ML-r²SCAN+rVV10 predicts that the triclinic Sn2Ga3AsSeS5(-131) surface (P1, no. 1) has a VBM depth below vacuum of 5.71 eV.

ML-DFT-r2SCAN gives the monoclinic WBi2O6(11-1) surface (C2/m, no. 12) a VBM depth below vacuum of 6.51 eV.

ML-DFT-r2SCAN predicts that the hexagonal CdLi3Na3O4(10-10) surface (P6_3mc, no. 186) has a VBM depth below vacuum of 3.26 eV.

ML-DFT-r2SCAN gives the layered perovskite Ti2La2O7(001) surface (P2_1, no. 4) a VBM depth below vacuum of 6.63 eV.

ML-r²SCAN+U+rVV10 gives the monoclinic Ga3LuCaAs2O10(001) surface (Cm, no. 8) a VBM depth below vacuum of 6.11 eV.

ML-DFT-r2SCAN gives the (10-14) surface of Sc2O3 (P63/mmc) a VBM depth below vacuum of 5.85 eV.

ML-DFT-r2SCAN gives the monoclinic IrRhDyLaO6(101) surface (P2_1, no. 4) (remark: 4f levels left out) a VBM depth below vacuum of 3.71 eV.

ML-r²SCAN+rVV10 gives the trigonal Sr3OS2(01-12) surface (P-3m1, no. 164) a VBM depth below vacuum of 4.20 eV.

ML-DFT-r2SCAN predicts that the orthorhombic BeSiAs2(010) surface (Pna2_1, no. 33) has a VBM depth below vacuum of 5.33 eV.

ML-DFT-r2SCAN predicts that the (102) surface of SrCdO2 (Pnma) has a VBM depth below vacuum of 4.04 eV.

ML-DFT-r2SCAN gives the rhombohedral Ti2InLiO6(11-20) surface (R32, no. 155) a VBM depth below vacuum of 7.30 eV.

ML-r²SCAN+rVV10 gives the (101) surface of MnV2Sb2O4F14 (P-1) a VBM depth below vacuum of 7.73 eV.